Machine-learning estimates for known or invented materials (not first-principles results)

Within ML-r2SCAN+rVV10, VTa<sub>2</sub>Se<sub>4</sub>S<sub>2</sub> [R3m] (remark: without LO-TO splitting) is found to have a highest phonon wavenumber at q = 0 (without LO–TO splitting) of 367 1/cm. RbAl2AgS5 [P1] was studied in ML-rev-vdW-DF2, where its E<sub>f</sub> equals -0.89 eV/atom. Within ML-DFT-r2SCAN, amorphous Co39Fe42B13Sc6 (remark: a learned potential made the glass) is found to have a ρ of 7.45 g cm⁻³. Within ML-DFT-HSE06, ZrSc<sub>2</sub>O<sub>5</sub> [Cmc2<sub>1</sub>] is found to have a high-frequency relative permittivity of 3.65. Hg<sub>2</sub>TlCs<sub>3</sub>Cl<sub>10</sub> [Pnma] was studied in ML-r2SCAN+rVV10, where its hole eff. mass equals 2.24 m₀. Within ML-DFT-HSE06, a substitutional aluminum impurity at the zinc site in Zn<sub>2</sub>MgN<sub>2</sub> [P-3m1] (remark: further charges may be stable) is found to have a (+1/0) CTL above the VBM of 1.47 eV. Within ML-r2SCAN+U, the (100) face of V<sub>2</sub>ZrO<sub>7</sub> [Pa-3] is found to have a VBM depth below vacuum of 8.80 eV. Cs2NaAg3F12 [P21] was studied in ML-DFT-HSE06, where its predicted VBM–CBM gap equals 3.43 eV.